Surrogate-model predictions

[estimated r²SCAN+rVV10] Pbam Ti9Se2(100) on Pnma NiGe(001): W_sep = 4.02 J/m^2